Predictions of a model fitted to DFT for possibly hypothetical materials

We ran ML-r²SCAN with HSE06 band edges on a substitutional Nb impurity at the Zr site in monoclinic ZrGe₂O₆ (space group C2/c, No. 15) (remark: further charges may be stable) and found that its (+/0) defect level above the top of the valence band is 4.13 eV.
We ran ML-HSE06 on a vacant As site in orthorhombic Ba₅As₂O₂ (space group Ima2, No. 46) (remark: further charges may be stable) and found that its (+/0) defect level above the top of the valence band is 1.60 eV.
When interstitial H in EuAl2Se2S2 (space group Cccm) is calculated with ML-r²SCAN+rVV10 with HSE06 band edges (remark: further charges may be stable), the (+/0) defect level above the top of the valence band is 1.27 eV.
When a substitutional Cr impurity at the Ga site in rhombohedral ordered Ga₀.₅Al₀.₅As (space group R3m, No. 160) is calculated with ML-HSE06 (remark: further charges may be stable), the (+/0) defect level above the top of the valence band is 0.08 eV.